Predictions of a model fitted to DFT for possibly hypothetical materials (not calculations)

crystal; space group; theory; remark; result
amorphous Sb60Sn34Zn6 oxide; -; ML-r2SCAN+rVV10; a learned potential made the glass; formation energy -1.57 eV/atom
ordered Sr₁.₅Ca₀.₅LaNpS₆; P2₁/m; ML-r2SCAN+rVV10; -; hole mass 3.8 m_e
GeSb₂Se₄(101̄4) surface; R3̄m; ML-r2SCAN+rVV10; -; ionization energy 4.83 eV
amorphous Al27Se73; -; ML-r2SCAN+rVV10; a learned potential made the glass; formation energy -0.51 eV/atom
ThTiO₄; C2/c; ML-HSE06 hybrid DFT; -; estimated band gap 5.18 eV
non-crystalline Si₀.₉₂Al₀.₀₈O₁.₄₉₉N₀.₃₀₇; -; ML-r2SCAN meta-GGA; a learned potential made the glass; estimated gap with tail states 4.16 eV
PbMgBr₆; P3̄1m; ML-r2SCAN+U+rVV10; -; estimated band gap 0.89 eV
In₀.₅Ga₀.₅P–GaP heterointerface on a (001) InP substrate; -; ML-HSE06+SOC; this method failed a lab check; hole barrier from the first layer into the second -0.22 eV
Ba5V3O12Br; P63/m; ML-HSE06 hybrid DFT; -; electronic permittivity 3.27
Sc₂Zr₄Ru₅Pt₂(112) surface; I4/mmm; an ML model of the study of adsorption in HSE06+D4 (starting from r2SCAN's structures); -; adsorption energy of CO by HSE06+D4 -2.90 eV
Cs₂KHTe; P4/mmm; ML-r2SCAN+rVV10; -; hole mass 1.15 m_e
non-crystalline (SiO₂)₀.₆₂₄(La₂O₃)₀.₂₇₄(TiO₂)₀.₁₀₂; -; ML-HSE06 hybrid DFT; a learned potential made the glass; estimated gap with tail states 5.08 eV